A fitted model's guesses for materials that may not exist (not first-principles results).

calcium pernitride (C2/c), Ca/N site exchange, charge: 0 by ML-r2SCAN → site-exchange energy for two neighboring atoms 6.92 eV
Nb₃Zr (Pm-3n), Nb/Zr site exchange, charge: 0 by ML-r2SCAN → site-exchange energy for two neighboring atoms 0.08 eV
YSbS (Pnma), Sb/S site exchange, charge: 0 by ML-r2SCAN → site-exchange energy for two neighboring atoms 2.96 eV
PuLa2 (Fd-3m), La and Pu on each other's sites, charge: 0 by ML-r2SCAN → site-exchange energy for two neighboring atoms 0.30 eV
Er₂TeO₆ (P4₂/mnm), Er/Te site exchange, charge: 0 by ML-r2SCAN → site-exchange energy for two neighboring atoms 3.93 eV
Sn₂Ge₄Sb₆S₂₁ (Fdd2), Ge/Sb site exchange, charge: 0 by ML-r2SCAN → site-exchange energy for two neighboring atoms 1.21 eV
Ta₂NbRu (P4/mmm), Nb/Ta site exchange, charge: 0 by ML-r2SCAN → site-exchange energy for two neighboring atoms 0.06 eV
BaSi₂Se₅ (I-42d), Se/Si site exchange, charge: 0 by ML-r²SCAN+rVV10 → site-exchange energy for two neighboring atoms 4.21 eV
YTa₃O₉ (P2₁/m), Y/Ta site exchange, charge: 0 by ML-r2SCAN → site-exchange energy for two neighboring atoms 2.98 eV
Ca₂Fe (Pnma), Fe/Ca site exchange, charge: 0 by ML-r2SCAN → site-exchange energy for two neighboring atoms 2.37 eV
Al₂InC (P6₃/mmc), In/Al site exchange, charge: 0 by ML-r2SCAN → site-exchange energy for two neighboring atoms 1.62 eV
gadolinium orthovanadate (I4₁/a), Gd/V site exchange, charge: 0 by ML-r2SCAN → site-exchange energy for two neighboring atoms 5.01 eV
NaNpO₄ (C2/m), Np/Na site exchange, charge: 0 by ML-r²SCAN+U → site-exchange energy for two neighboring atoms 3.13 eV
Ti₅MnPt₆ (Cmmm), Ti/Mn site exchange, charge: 0 by ML-r2SCAN → site-exchange energy for two neighboring atoms 0.06 eV
NaAsS (Pnma), As and Na on each other's sites, charge: 0 by ML-r2SCAN → site-exchange energy for two neighboring atoms 2.05 eV
B₃Al₂Si₄ (Cmcm), Al/Si site exchange, charge: 0 by ML-r2SCAN → site-exchange energy for two neighboring atoms 0.58 eV
PtDy₃Hg₂ (Cmmm), Hg/Pt site exchange, charge: 0 by ML-r2SCAN → site-exchange energy for two neighboring atoms 0.04 eV
Y₁₄In₂Te₁₆SeS₇ (R-3m), Y/Te site exchange, charge: 0 by ML-r²SCAN+rVV10 → site-exchange energy for two neighboring atoms 4.75 eV
RhPt₄Au₂ (R-3m), Rh/Au site exchange, charge: 0 by ML-r2SCAN → site-exchange energy for two neighboring atoms 0.04 eV
Si₂(CTe₂)Te₂ (Aea2), C/Te site exchange, charge: 0 by ML-r2SCAN → site-exchange energy for two neighboring atoms 3.50 eV
Y₂ScMn₂AlGa₂O₁₂ (C2/m), Sc/Mn site exchange, charge: 0 by ML-r2SCAN → site-exchange energy for two neighboring atoms 0.62 eV
SrPd₂P₄ (Fddd), Pd/Sr site exchange, charge: 0 by ML-r2SCAN → site-exchange energy for two neighboring atoms 3.48 eV
Gd₂HfO₅ (Pnma), Gd/Hf site exchange, charge: 0 by ML-r2SCAN → site-exchange energy for two neighboring atoms 1.86 eV
Y₃SbRu₂Rh (F-43m), Sb/Y site exchange, charge: 0 by ML-r2SCAN → site-exchange energy for two neighboring atoms 2.19 eV